B2 F14 Li1 Ni2 Y1 (No. 6) by ML-r2SCAN+U and HSE06 → static dielectric constant ε0 5.28